Y3As2P (space group C2/c, No. 15) by ML-DFT-r2SCAN -> bulk modulus 83 GPa
HfZr2Sb2 (space group I422) by ML-DFT-r2SCAN -> bulk modulus 115 GPa
InRb3As2 (space group Ibam, No. 72) by ML-r2SCAN+rVV10 -> bulk modulus 18.3 GPa
Ni3Na6GeO11 (space group I422, No. 97) by ML-DFT-r2SCAN -> bulk modulus 115 GPa
Au2YLaGe2 (space group P3m1, No. 156) by ML-DFT-r2SCAN -> bulk modulus 92 GPa
Tb2Y3Zn8Ga3 (space group Immm) by ML-DFT-r2SCAN -> bulk modulus 80 GPa
Ni27Ga4Y2P3 (space group P6/mmm, No. 191) by ML-DFT-r2SCAN -> bulk modulus 189 GPa
Au2Pd4IrBa12 (space group R-3, No. 148) by ML-DFT-r2SCAN -> bulk modulus 19.0 GPa
PtAu7 (space group Fm-3m) by ML-DFT-r2SCAN -> bulk modulus 167 GPa
Bi2SnAgRb (space group P-3m1, No. 164) by ML-r2SCAN+rVV10 -> bulk modulus 29.7 GPa
AlRuVTa (space group F-43m, No. 216) by ML-DFT-r2SCAN -> bulk modulus 205 GPa
Cu3TeMo2 (space group Cm, No. 8) by ML-r2SCAN+D4 -> bulk modulus 126 GPa